| Compound | Space group | Theory | Bulk modulus of elasticity [GPa] |
|---|---|---|---|
| RhPd8 | I4/mmm, #139 | ML-DFT-r2SCAN | 188 |